Machine-learning estimates, not calculations

| Compound | Case | Method | Reaction energy gain for B_Hf(0) + H_i(+1) → B_Hf–H_i(+1) [eV] |
|---|---|---|---|
| monoclinic HfO2 | B replacing a Hf atom next to an extra, interstitial H atom | surrogate HSE06 | 1.03 |